Values estimated by a neural network for real and hypothetical materials (not first-principles results).

ML-r²SCAN run on amorphous W59B27Hf14 (remark: a learned potential made the glass) finished: density = 15.92 g/cm³